Surrogate-model predictions

At the estimated r²SCAN+rVV10 level, Fm-3m Rh(100) on Pm-3m Ti3AlC(111) shows a work of interfacial separation of 6.07 J/m². At the estimated r²SCAN+rVV10 level, TaN(10-10) (P-6m2) covered by 1T-PtTe2(0001) shows a work of interfacial separation of 0.57 J/m². According to estimated r²SCAN+rVV10, bct In(110) covered by hexagonal Nb2AlC(10-10) has a work of interfacial separation of 1.83 J/m². According to estimated r²SCAN+rVV10, the RuAl(110)–Na2O(111) interface (remark: this method failed a lab check: a work of adhesion's change between two substrates) has a work of separation (WoS) of 0.59 J/m². According to estimated r²SCAN+rVV10, P63/mmc V2GaC(0001) on P6/mmm CoSn(0001) has a work of interfacial separation of 4.99 J/m². At the estimated r²SCAN+rVV10 level, tetragonal GeO2(101) covered by α-Ti3SiC2(0001) (remark: this method failed a lab check: work of separation) shows a work of interfacial separation of 5.72 J/m². At the estimated r²SCAN+rVV10 level, hexagonal NbSi2(10-11) covered by tetragonal PdHg(101) shows a work of interfacial separation of 2.61 J/m². According to estimated r²SCAN+rVV10, Pm-3m Ba3SnO(100) on Fm-3m Pt(110) has a work of interfacial separation of 3.31 J/m². According to estimated r²SCAN+rVV10, orthorhombic Ba3P4(100) covered by orthorhombic RuSb2(110) has a work of interfacial separation of 1.52 J/m². At the estimated r²SCAN+rVV10 level, α-Ti2Se(100) covered by tetragonal Ta3B2(100) shows a work of interfacial separation of 3.69 J/m². According to estimated r²SCAN+rVV10, rhombohedral NaLuS2(0001) covered by hexagonal Mo2GaC(0001) (remark: this method failed a lab check: work of separation) has a work of interfacial separation of 0.49 J/m². According to estimated r²SCAN+rVV10, rhombohedral Ba3As2O8(0001) covered by rhombohedral Ba3Nb2O8(0001) has a work of interfacial separation of 1.46 J/m². At the estimated r²SCAN+rVV10 level, delafossite PtCoO2(0001) covered by C49 ZrSi2(021) shows a work of interfacial separation of 5.87 J/m². At the estimated r²SCAN+rVV10 level, orthorhombic CaBr2(100) covered by cubic ThN(100) (remark: this method failed a lab check: work of separation) shows a work of interfacial separation of 0.46 J/m². According to estimated r²SCAN+rVV10, tetragonal TiAl(001) covered by tetragonal Nb5Si3(100) has a work of interfacial separation of 4.12 J/m². At the estimated r²SCAN+rVV10 level, TaN(10-10) (P-6m2) covered by L12 VRh3(100) shows a work of interfacial separation of 3.36 J/m². According to estimated r²SCAN+rVV10, Cu3Au-type NbIr3(100) covered by tetragonal TiH2(101) has a work of interfacial separation of 4.35 J/m². At the estimated r²SCAN+rVV10 level, orthorhombic InS(010) covered by orthorhombic PdGe(011) (remark: this method failed a lab check: work of separation) shows a work of interfacial separation of 1.05 J/m². At the estimated r²SCAN+rVV10 level, cubic LaRh2(111) covered by body-centered cubic Ta(110) shows a work of interfacial separation of 3.3 J/m². According to estimated r²SCAN+rVV10, the Li(110)–baddeleyite-structured HfO2(111) interface (remark: this method failed a lab check: a work of adhesion's change between two substrates) has a work of separation (WoS) of 1.24 J/m². At the estimated r²SCAN+rVV10 level, orthorhombic YSi(111) covered by fcc Cu(111) shows a work of interfacial separation of 2.49 J/m². At the estimated r²SCAN+rVV10 level, t-HfO2(100) covered by monoclinic Cu6Sn5(100) (remark: this method failed a lab check: work of separation) shows a work of interfacial separation of 0.89 J/m². At the estimated r²SCAN+rVV10 level, I41md NbP(101) on P4/mmm NbIr(100) shows a work of interfacial separation of 4.29 J/m². At the estimated r²SCAN+rVV10 level, P6/mmm NdGa2(10-12) on Fd-3m LaPt2(100) shows a work of interfacial separation of 2.7 J/m². According to estimated r²SCAN+rVV10, cubic Na2S(111) covered by cubic GaAs(100) has a work of interfacial separation of 0.65 J/m². At the estimated r²SCAN+rVV10 level, I4/mmm HfH2(101) on Cmcm NiB(110) shows a work of interfacial separation of 3.4 J/m². According to estimated r²SCAN+rVV10, cubic PbF2(111) covered by orthorhombic Bi2S3(100) has a work of interfacial separation of 0.35 J/m². According to estimated r²SCAN+rVV10, orthorhombic YSi(111) covered by orthorhombic perovskite SrNbO3(010) has a work of interfacial separation of 1.8 J/m². At the estimated r²SCAN+rVV10 level, the TiAl(101)–YF3(001) interface (remark: this method failed a lab check: a work of adhesion's change between two substrates) shows a work of separation (WoS) of 0.74 J/m². At the estimated r²SCAN+rVV10 level, cubic Laves phase MgCu2(111) covered by hexagonal Ti(0001) shows a work of interfacial separation of 4.19 J/m². According to estimated r²SCAN+rVV10, P63/mmc MoTe2(0001) on Pm-3m Na3OCl(110) has a work of interfacial separation of 0.29 J/m². At the estimated r²SCAN+rVV10 level, P4/nmm InBi(001) on P4/nmm Ba2OTe(001) (remark: this method failed a lab check: work of separation) shows a work of interfacial separation of 0.42 J/m².